Approximate values: calculated results with some random noise added.

Note on aluminum replacing silicon at site 1 (surrounded by 1 Ge and 3 Si) in atomic layer 4 of sample 3 of an amorphous Ti0.50(Si,Ge)0.50 contact on Si0.5Ge0.5: energy of segregation from the bulk with approximate HSE06 (VASP, unrelaxed) is about -0.10 eV.
Question: For As on Ge's site next to Sb on Ge's site in rutile GeO2 (P42/mnm), what is the pairing energy (positive = bound) for Fermi level in the middle of the gap in approximate hybrid DFT (HSE06)? Answer: about 0.01 eV.
In the case of the yttrium–vacancy complex (Y_{Al}–V_{Al}) in wurtzite AlN (remark: Y_Al–v_Al can rearrange into a lower defect; v_Al can rearrange into a lower defect), the pairing energy (positive = bound) for neutral pair from neutral constituents from approximate hybrid DFT (HSE06) is about 0.0 eV.
Note that the approximate DFT (r2SCAN) Eb (solute–vacancy, positive = attractive) for diffusion of the Mo_{Ta}-V_{Ta} complex in bcc Ta is about 0.09 eV.
The approximate hybrid DFT (HSE06) data give the maximum saddle-point energy of jumps in which the solute moves for diffusion of the Sn_{Ga}-V_{Ga} complex in zinc-blende GaAs (q=-2) as about 1.55 eV.
